Approximate values from a learned model for possibly hypothetical materials

| formula | space group | functional | remark | predicted band gap [eV] |
|---|---|---|---|---|
| LiTl₂InCl₆ | No. 14 | ML-HSE06 hybrid DFT | - | 4.23 |
| Rb₂Ag₂ThSe₄ | No. 146 | ML-HSE06 hybrid DFT | - | 2.36 |
| CsWCl₆ | No. 15 | ML-HSE06 hybrid DFT | - | 1.29 |
| HoAg16In15O16S16 | C2 | ML-HSEsol | 4f levels left out | 1.13 |
| CsK₃MgBr₆ | No. 167 | ML-HSE06 hybrid DFT | - | 5.33 |
| Ca(BF₄)₂ | No. 126 | ML-HSE06 hybrid DFT | - | 10.31 |
| MgRa₂Sb₂ | No. 164 | ML-GW (G0W0@r2SCAN) | - | 1.28 |
| Tl3MnBr5 | I4/mcm | ML-HSE06 hybrid DFT | - | 3.63 |
| HfZr₂Bi₆S₁₅ | No. 2 | ML-HSE06 hybrid DFT | - | 1.96 |
| SnSeS | No. 160 | ML-HSE06 hybrid DFT | - | 1.41 |
| Fr₂Pt(CN)₄Br₂ | No. 9 | ML-HSE06 hybrid DFT | - | 3.47 |
| LuSeCl | No. 62 | ML-HSE06 hybrid DFT | - | 3.43 |